Properties predicted by machine learning.

| crystal | space group | method | width of the energy range where the principal components of Re ε differ in sign [eV] |
|---|---|---|---|
| Ag2Al9Cu6Sc6Zn | P3 | ML-r²SCAN | 0.000 |